- Gd2NaMoO6 [P21/c]: ML-r2SCAN meta-GGA hole effective mass 9.0 m_e